A fitted model's guesses for materials that may not exist

ML-r2SCAN meta-GGA run on amorphous SiPLiOx (Si:P:Li = 52:30:18) (remark: a learned potential made the glass) finished: static dielectric constant = 4.61